Surrogate-model predictions

ML-predicted r2SCAN+rVV10 gives orthorhombic Cu2SnTe3(101) on top of cubic DyH2(111) a W_sep of 1.27 J m-2.
ML-predicted r2SCAN+rVV10 gives hexagonal Ti(10-10) on top of tetragonal RuO2(101) a W_sep of 7.23 J m-2.
ML-predicted r2SCAN+rVV10 gives cubic TmTl(100) on top of trigonal Ho2O2Se(01-11) (remark: this method failed a lab check: work of separation) a W_sep of 2.37 J m-2.
ML-predicted r2SCAN+rVV10 predicts that orthorhombic CuTe(001) on top of orthorhombic PtSi(011) has a W_sep of 0.62 J m-2.
ML-predicted r2SCAN+rVV10 predicts that cubic HfMo2(100) on top of hexagonal Ti5Si3(0001) has a W_sep of 4.54 J m-2.
ML-predicted r2SCAN+rVV10 predicts that I4/mmm Y2BiO2(001) on C2/c Li3TaO4(001) (remark: this method failed a lab check: work of separation) has a W_sep of 1.32 J m-2.
ML-predicted r2SCAN+rVV10 gives Pnma Ir3Si4(100) on Pnma GeS(100) (remark: this method failed a lab check: work of separation) a W_sep of 1.47 J m-2.
ML-predicted r2SCAN+rVV10 gives hexagonal TaB2(10-12) on top of trigonal CaO2H2(0001) (remark: this method failed a lab check: work of separation) a W_sep of 1.04 J m-2.
ML-predicted r2SCAN+rVV10 predicts that orthorhombic TiSi(110) on top of orthorhombic Gd3NbO7(010) (remark: this method failed a lab check: work of separation) has a W_sep of 1.06 J m-2.
ML-predicted r2SCAN+rVV10 predicts that trigonal TiTe2(0001) on top of tetragonal CuGaSe2(101) (remark: this method failed a lab check: work of separation) has a W_sep of 0.28 J m-2.
ML-predicted r2SCAN+rVV10 predicts that cubic ZrN(100) on top of monoclinic HfO2(11-1) (remark: this method failed a lab check: work of separation) has a W_sep of 1.66 J m-2.
ML-predicted r2SCAN+rVV10 gives tetragonal Zr2Si(101) on top of cubic LuIr2(100) a W_sep of 4.59 J m-2.
ML-predicted r2SCAN+rVV10 predicts that orthorhombic Pd3S(111) on top of cubic YMg(110) has a W_sep of 3.61 J m-2.
ML-predicted r2SCAN+rVV10 predicts that cubic PrMg(110) on top of orthorhombic CdP2(100) (remark: this method failed a lab check: work of separation) has a W_sep of 1.54 J m-2.
ML-predicted r2SCAN+rVV10 gives Pm-3n Nb3Sn(110) on I4/mcm Nb5Ge3(110) a W_sep of 4.54 J m-2.
ML-predicted r2SCAN+rVV10 gives orthorhombic BaAg2(112) on top of tetragonal Sn(110) a W_sep of 1.43 J m-2.